Within ML-r²SCAN, the (100) surface of Ti-Ta-Co compound TiTaCo (C2/m, no. 12) is found to have a r2SCAN-calculated chlorine adsorption energy ΔE_Cl of -2.65 eV.

Within ML-RPBE, the (0001) surface of Nd3AlC2 (P63/mmc) is found to have an energy of adsorption of OH (GGA-RPBE) of -2.05 eV.

Within ML-r²SCAN, the (001) surface of hafnium zirconium oxide (Hf2ZrO6) (P42/mnm, no. 136) is found to have a r2SCAN-calculated carbon adsorption energy ΔE_C of 4.66 eV.

The (010) surface of Mg-Al-Pd-Au compound MgAlPdAu3 (Pm, no. 6) was studied in ML-RPBE, where its RPBE adsorption energy of H equals 0.07 eV.

The (105) surface of Tc-Fe-Pd compound TcFe2Pd5 (I4/mmm, no. 139) was studied in ML-RPBE, where its RPBE adsorption energy of H equals -0.44 eV.

Within ML-RPBE, the (101) surface of Tl2MoSe4 (Pnma) is found to have a RPBE adsorption energy of H of 0.73 eV.

Within ML-r²SCAN, Ba8Sb7O24(10-11) (P-3m1, no. 164) is found to have a r2SCAN-calculated sulfur adsorption energy ΔE_S of -0.58 eV.

Within an ML model of the study of adsorption in HSE06 (starting from r²SCAN's structures), the (101) surface of vanadium tungsten selenide (V3W9Se16) (I-4, no. 82) is found to have a HSE06 adsorption energy of HCOO of -1.73 eV.

The (0001) surface of CaCu5Fe (R-3m) was studied in ML-RPBE, where its RPBE adsorption energy of H equals -0.42 eV.

Within ML-RPBE, the (0001) surface of niobium zinc boride (Nb5Zn3B) (P63/mcm, no. 193) is found to have an energy of adsorption of CO (GGA-RPBE) of -2.42 eV.

The (0001) surface of Ca2Rh3Cu (R-3m) was studied in ML-BEEF-vdW, on RPBE's structures, where its energy of adsorption Ead of sulfur at the BEEF-vdW level equals -2.82 eV.

The (112) surface of Ti-Nb-Al compound Ti9Nb4Al11 (Cmmm, no. 65) was studied in an ML model of the study of adsorption in HSE06 (starting from r²SCAN+rVV10's structures), where its ΔE_H* (HSE06) equals -1.31 eV.

Within ML-RPBE, the (100) surface of copper vanadium selenide (CuV2Se4) (Fd-3m, no. 227) is found to have an energy of adsorption of OH (GGA-RPBE) of 0.28 eV.

The (110) surface of BaZnV2O7 (barium zinc divanadate) (C2, no. 5) was studied in an ML model of the study of adsorption in HSE06+D4 (starting from r²SCAN's structures), where its E_ads of CO (HSE06+D4) equals -0.36 eV.

Within an ML model of the study of adsorption in HSE06 (starting from r²SCAN's structures), the (100) surface of Hf4AgIn (Cmmm) is found to have a ΔE_N* (HSE06) of -3.19 eV.

Sr6In4Ge2Ir(112) (P-4m2, no. 115) was studied in ML-RPBE, where its RPBE adsorption energy of H equals -0.66 eV.

The (10-12) surface of nickel copper arsenide (NiCuAs2) (P-3m1, no. 164) was studied in ML-RPBE, where its RPBE adsorption energy of N equals 1.66 eV.

The (110) surface of Cu-Ir compound CuIr2 (Immm, no. 71) was studied in ML-RPBE, where its energy of adsorption of OH (GGA-RPBE) equals 0.47 eV.

Within ML-r²SCAN, the (001) surface of SmCo2In (Pmma) is found to have a r2SCAN-calculated hydrogen adsorption energy ΔE_H of -0.37 eV.

The (001) surface of titanium manganese aluminum silicide (TiMn3Al2Si3) (P4mm, no. 99) was studied in an ML model of the study of adsorption in HSE06+D4 (starting from r²SCAN's structures), where its adsorption energy ΔE_H calculated with HSE06+D4 equals -0.65 eV.

Within ML-r²SCAN, Ba10CaHgBi3P5(001) (Cm, no. 8) is found to have a r2SCAN Ead(H2O) of -0.81 eV.

Within ML-RPBE, the (111) surface of Ta-Cs compound Ta13Cs3 (Amm2, no. 38) is found to have an energy of adsorption of OH (GGA-RPBE) of -1.44 eV.

The (211) surface of Sr3Ni4Ga4 (I-43m) was studied in ML-RPBE, where its RPBE adsorption energy of O equals -1.45 eV.

The (10-10) surface of yttrium germanide (YGe2) (P6/mmm, no. 191) was studied in ML-RPBE, where its RPBE adsorption energy of H equals 0.15 eV.

The (0001) surface of Ag-Cr-Pt compound AgCr2Pt4 (R-3m, no. 166) was studied in ML-RPBE, where its RPBE adsorption energy of H equals -0.07 eV.

Within ML-r²SCAN, the (11-1) surface of lanthanum titanium carbide (La2TiC3) (C2/c, no. 15) is found to have a r2SCAN Ead(NO) of -2.62 eV.

Within ML-r²SCAN, the (21-31) surface of cesium tantalum telluride (CsTa6Te8) (P-3, no. 147) is found to have a r2SCAN-calculated chlorine adsorption energy ΔE_Cl of -2.32 eV.

Within ML-RPBE, Sb5Se8(110) (F-43m, no. 216) is found to have a RPBE adsorption energy of H of -0.02 eV.

The (0001) surface of zirconium manganese silicide (Zr2Mn3Si) (P63/mmc, no. 194) was studied in ML-RPBE, where its energy of adsorption of OH (GGA-RPBE) equals -1.65 eV.

The (001) surface of barium silver gold nitride (Ba8Ag2AuN) (P2/m, no. 10) was studied in an ML model of the study of adsorption in HSE06 (starting from r²SCAN's structures), where its ΔE_Cl* (HSE06) equals -2.92 eV.

Within ML-RPBE, the (10-12) surface of Mn-Rh-Pt compound Mn15RhPt56 (P-31m, no. 162) is found to have a RPBE adsorption energy of O of 0.66 eV.

The (100) surface of Co-Ni-Cr compound CoNiCr6 (Pmn21, no. 31) was studied in ML-RPBE, where its RPBE adsorption energy of H equals -0.75 eV.